ML-r2SCAN shifted to the HSE06 gap + SOC predicts that Sb4MgS7 [Cm] has a long-wavelength Δn of 0.5.
ML-r2SCAN shifted to the HSE06 gap + SOC predicts that Tl3Zn3Ga2PdI17 [R3] has a long-wavelength Δn of 0.06.
ML-r2SCAN+rVV10 shifted to the HSE06 gap gives ordered BaGe2Te1.5Se3.5 [Cc] a long-wavelength Δn of 0.16.
ML-r2SCAN+rVV10 shifted to the HSE06 gap gives Cd(BrO3)2·2H2O [P212121] a long-wavelength Δn of 0.09.
ML-r2SCAN+U shifted to the HSE06 gap predicts that Mn2Fe3Nb(AsO4)6 [R3] has a long-wavelength Δn of 0.016.
ML-r2SCAN+rVV10 shifted to the HSE06 gap predicts that Ca2Si3H5Cl5O5 [Pbcm] has a long-wavelength Δn of 0.026.
ML-r2SCAN+rVV10 shifted to the HSE06 gap predicts that Ce2Po3Pb4Se4I6 [C2/m] has a long-wavelength Δn of 0.23.
ML-r2SCAN+U shifted to the HSE06 gap gives Bi2CuTiO6 [P21/c] a long-wavelength Δn of 0.11.
ML-r2SCAN+rVV10 shifted to the HSE06 gap gives Na3PaSn2S6 [R-3m] a long-wavelength Δn of 0.4.
ML-r2SCAN shifted to the HSE06 gap gives LiLuMo2O8 [I-4] a long-wavelength Δn of 0.09.
ML-r2SCAN+rVV10 shifted to the HSE06 gap predicts that K2NpSc2Se6 [C2/m] has a long-wavelength Δn of 0.22.
ML-r2SCAN+rVV10 shifted to the HSE06 gap gives KCrP2Se5Te2 [C2] a long-wavelength Δn of 0.3.
ML-r2SCAN+rVV10 shifted to the HSE06 gap predicts that BaYAgS3 [C2/m] has a long-wavelength Δn of 0.05.
ML-r2SCAN shifted to the HSE06 gap gives Rb3YTi2O7 [P63/mmc] a long-wavelength Δn of 0.03.
ML-r2SCAN+rVV10 shifted to the HSE06 gap gives LaAg3Sc2Te6 [C2/m] a long-wavelength Δn of 0.14.
ML-r2SCAN+rVV10 shifted to the HSE06 gap predicts that CsYBeSe3 [Cmcm] has a long-wavelength Δn of 0.12.